These calculated values have been blurred a little, so none is exact

diamond cubic Si, nitrogen–vacancy pair (N$_{Si}$–V$_{Si}$) by approximate HSE06 hybrid DFT -> complex binding energy (E$_{F}$ at the VBM, energy cost of separating the pair) 1.8 eV
monoclinic HfO$_{2}$, indium incorporated on the hafnium sublattice adjacent to indium incorporated on the hafnium sublattice (In$_{Hf}$–In$_{Hf}$) by approximate HSE06 hybrid DFT -> complex binding energy (neutral pair from neutral constituents, energy cost of separating the pair) 0.94 eV
zinc-blende InP in F-43m, Se on P's site next to interstitial H by approximate HSE06 hybrid DFT -> complex binding energy (Se$_{P}^{•}$ + H$_{i}$′ -> (Se$_{P}$-H$_{i}$)$^{×}$, energy cost of separating the pair) 0.73 eV
2H-AlN, germanium incorporated on the aluminum sublattice adjacent to silicon incorporated on the aluminum sublattice (Ge$_{Al}$–Si$_{Al}$) by approximate HSE06 hybrid DFT -> complex binding energy (Ge$_{Al}^{•}$ + Si$_{Al}^{•}$ -> (Ge$_{Al}$-Si$_{Al}$)$^{••}$, energy cost of separating the pair) -0.46 eV
wurtzite GaN in P63mc, Li on Ga's site next to interstitial F by approximate HSE06 hybrid DFT (remark: Li_Ga–F_i can rearrange into a lower defect; F_i can rearrange into a lower defect) -> complex binding energy (E$_{F}$ at midgap, energy cost of separating the pair) 0.94 eV
A-La$_{2}$O$_{3}$, oxygen divacancy (V$_{O}$–V$_{O}$) by approximate HSE06 hybrid DFT (remark: a level of v_O(-1) may be missing) -> complex binding energy (V$_{O}$′ + V$_{O}^{×}$ -> (V$_{O}$-V$_{O}$)′, energy cost of separating the pair) 0.32 eV
CuAu-type In$_{0.5}$Ga$_{0.5}$As, silicon incorporated on the gallium sublattice adjacent to silicon incorporated on the gallium sublattice (Si$_{Ga}$–Si$_{Ga}$), chemically ordered alloy by approximate HSE06 hybrid DFT (remark: Si_Ga–Si_Ga(+2) can rearrange into a lower defect) -> complex binding energy (Si$_{Ga}^{•}$ + Si$_{Ga}^{•}$ -> (Si$_{Ga}$-Si$_{Ga}$)$^{••}$, energy cost of separating the pair) 0.04 eV
zinc-blende SiGe in F-43m, B on Ge's site next to a vacancy of Si, an ordered alloy by approximate HSE06 hybrid DFT -> complex binding energy (B$_{Ge}$′ + V$_{Si}^{•}$ -> (B$_{Ge}$-V$_{Si}$)$^{×}$, energy cost of separating the pair) 0.35 eV
beta-Ga2O3 in C2/m, Al on Ga's site next to Fe on Ga's site by approximate HSE06 hybrid DFT -> complex binding energy (neutral pair from neutral constituents, energy cost of separating the pair) 0.66 eV
quartz (O$_{2}$Si) in P3$_{2}$21, carbon incorporated on the silicon sublattice adjacent to fluorine incorporated on the oxygen sublattice (C$_{Si}$–F$_{O}$) by approximate HSE06 hybrid DFT (remark: some electrons of C_Si(-2) may be the host's own; the host may rearrange around C_Si(-2)) -> complex binding energy (E$_{F}$ at the CBM, energy cost of separating the pair) 0.38 eV
β-N$_{4}$Si$_{3}$, silicon antisite on the nitrogen site adjacent to a silicon antisite on the nitrogen site (Si$_{N}$–Si$_{N}$) by approximate HSE06 hybrid DFT -> complex binding energy (Si$_{N}$′ + Si$_{N}$′ -> (Si$_{N}$-Si$_{N}$)′′, energy cost of separating the pair) 0.43 eV
diamond-cubic Ge in Fd-3m, interstitial H next to interstitial H by approximate HSE06 hybrid DFT -> complex binding energy (H$_{i}$′ + H$_{i}^{•}$ -> (H$_{i}$-H$_{i}$)$^{×}$, energy cost of separating the pair) 1.92 eV
zinc-blende GaAs in F-43m, Si on Ga's site next to a vacancy of Ga by approximate HSE06 hybrid DFT (remark: v_Ga can rearrange into a lower defect) -> complex binding energy (Si$_{Ga}^{•}$ + V$_{Ga}$′′ -> (Si$_{Ga}$-V$_{Ga}$)′, energy cost of separating the pair) 0.59 eV
rutile GeO2 in P42/mnm, Al on Ge's site next to Sb on Ge's site by approximate HSE06 hybrid DFT -> complex binding energy (neutral pair from neutral constituents, energy cost of separating the pair) 3.69 eV
4H-CSi, phosphorus incorporated on the carbon sublattice adjacent to phosphorus incorporated on the carbon sublattice (P$_{C}$–P$_{C}$) by approximate HSE06 hybrid DFT -> complex binding energy (E$_{F}$ at the VBM, energy cost of separating the pair) -0.27 eV
cubic C in Fd$\bar{3}$m, substitutional sulfur dopant adjacent to a substitutional tin dopant (S$_{C}$–Sn$_{C}$) by approximate HSE06 hybrid DFT (remark: S_C–Sn_C(-2) has rearranged away from the named sites; the host may rearrange around S_C–Sn_C(-2); S_C–Sn_C(-2) may not be converged) -> complex binding energy (E$_{F}$ at the CBM, energy cost of separating the pair) 2.02 eV